InNiPdSr (R3m)
functional: ML-r2SCAN
Im ε_inter at ħω = 0.75 eV: 18.5

Ru₄Ti₃Zn (P4/mmm)
functional: ML-r2SCAN
Im ε_inter at ħω = 0.75 eV: 20.2

Rh3Ga (P4/mmm)
functional: ML-r2SCAN
Im ε_inter at ħω = 0.75 eV: 74

Li3TiC2S2 (P3m1)
functional: ML-r2SCAN
Im ε_inter at ħω = 0.75 eV: 3.66